Calculated results with some random noise added

Q: What does approximate r2SCAN give for O atom at an interstitial site carrying total charge 0 in zinc-blende InP?
A: The migration barrier (in all three dimensions) is 2.09 eV.

Task: estimate the approximate r2SCAN result for P(i) in the +3 charge state in SiC (F-43m) (3C) (remark: In r2SCAN a form with the displaced host atom further from the guest, or the host further rearranged, lies up to 0.5 eV below the lowest compact form).
Answer: hopping barrier for long-range diffusion (in all three dimensions) 1.9 eV

Q: What does approximate r2SCAN give for N migration by the vacancy mechanism in SrTiO3 (I4/mcm) (tetragonal, on O's site, paired with a vacancy of O, charge +1) (remark: The test that the top is a first-order saddle didn't settle)?
A: The rate-limiting migration barrier (in all three dimensions) is 1.67 eV.

Q: What does approximate r2SCAN give for interstitial S with charge +2 in GeO2 (rutile)?
A: The migration barrier (along [1 1 0]) is 2.1 eV.

Q: What does approximate r2SCAN give for B interstitial, q = -1 in SiGe, ordered as zinc blende (the real alloy is random)?
A: The long-range migration barrier (in all three dimensions) is 0.75 eV.

Q: What does approximate r2SCAN give for interstitially diffusing Zn carrying total charge +2 in TiO2 (rutile)?
A: The diffusion barrier (along [0 0 1]) is 0.06 eV.

Q: What does approximate HSE06 give for migration of interstitial lanthanum in Sc2O3 (Ia-3) (bixbyite, charge +3)?
A: The rate-limiting migration barrier (in all three dimensions) is 2.7 eV.

Task: estimate the approximate HSE06 result for the interstitial Zn atom with charge 0 in GaP (zinc-blende).
Answer: diffusion barrier (in all three dimensions) 0.9 eV

Q: What does approximate HSE06 give for iron migration by the vacancy mechanism in Al2O3 (R-3c) (corundum, on Al's site, paired with a vacancy of Al, charge -3, unpaired electrons: 5) (remark: 1 of the search's elastic bands or relaxations gave no result, which could hide a lower path)?
A: The kinetic barrier to long-range diffusion (in all three dimensions) is 2.63 eV.

Task: estimate the approximate r2SCAN result for F on interstitial sites carrying total charge -1 in GaSb (F-43m) (zinc-blende).
Answer: migration barrier (in all three dimensions) 0.63 eV

Q: What does approximate r2SCAN give for interstitial K in charge state +1 in garnet Y3Al5O12 (remark: 1 of the search's elastic bands or relaxations gave no result, which could hide a lower path)?
A: The kinetic barrier to long-range diffusion (in all three dimensions) is 0.63 eV.

Q: What does approximate r2SCAN give for Al on interstitial sites [+3] in ZnO (wurtzite) (remark: In r2SCAN a form with the displaced host atom further from the guest, or the host further rearranged, lies up to 0.3 eV below the lowest compact form)?
A: The migration barrier (within the (0 0 1) plane) is 1.65 eV.